Surrogate-model predictions

According to estimated r2SCAN+rVV10, Pm-3m Cu3Au(110) on I4/mmm MoSi2(101) has a work of interfacial separation of 3.08 J/m^2.